Predictions of a model fitted to DFT for real and hypothetical materials

Ti7ZrRa8O24 [#107], migration of the O vacancy, ion charge: -2, path: the easiest
functional: ML-r2SCAN on a learned potential's paths
migration barrier: 0.7 eV

ZrFeF [#216]
functional: ML-r2SCAN
remark: without LO-TO splitting
top optical phonon: 328 cm-1

(100)-oriented Nb4Ba3O12 surface [#204]
functional: ML-r2SCAN
surface energy: 1.1 J/m2

IrTi3 [#194]
functional: ML-r2SCAN+rVV10
energy of formation: -0.6 eV/atom

MnNbGe4 [P21212], (021) surface
functional: ML-r2SCAN+rVV10
work function: 4.5 eV

amorphous Se65La30Al5 oxide
functional: ML-r2SCAN+rVV10
remark: a learned potential made the glass
density: 4.7 g/cm³

Ru2Tl4HfNa2F18 [#3]
functional: ML-HSE06
estimated band gap: 2.4 eV

BL RbGe2H3O3
functional: ML-r2SCAN+rVV10
remark: this method failed a lab check
work of separation: 0.26 J/m²

NbSi3 on silica
functional: ML-r2SCAN
remark: a learned potential made the glass; this method failed a lab check
effective work function: 4.3 eV

amorphous Ge36Se38Te26
functional: an ML model of a learned potential
density: 4.7 g/cm³

InAl3 [#194]
functional: ML-r2SCAN
plasma frequency: 9.3 eV

amorphous In-La-O (cation ratio In:La = 52:48)
functional: ML-r2SCAN+rVV10
remark: a learned potential made the glass
formation energy: -2.7 eV/atom

AgY2P2O [#12]
functional: ML-r2SCAN
bulk modulus: 91 GPa

SnHgNi2Te3As [#8], neutral As vacancy, As-rich growth conditions
functional: ML-r2SCAN+rVV10
defect formation energy: 1.4 eV

(010)-oriented gallium(III) arsenide surface [#13]
functional: ML-r2SCAN
surface energy: 0.5 J/m2

amorphous Ge-Ti (21 at.% Ti, balance Ge)
functional: ML-r2SCAN with HSE06's shift
remark: a learned potential made the glass; this method failed a lab check
estimated Tauc gap: 1.3 eV